Machine-learning estimates, not calculations

Crystal  Symmetry  System  Functional  Result
HfZrO4  Pc  Ca on Zr's site next to Ga on Hf's site, an ordered alloy  ML-estimated HSE06 hybrid DFT  E_bind (Ca_Zr× + Ga_Hf× ⇌ (Ca_Zr–Ga_Hf)×, energy cost of separating the pair) 0.98 eV
cubic yttrium oxide  #206  As–O defect pair (As_O–O_Y)  ML-predicted HSE06 hybrid DFT  E_bind (As_O••• + O_Y• ⇌ (As_O–O_Y)••••, energy cost of separating the pair) 2.79 eV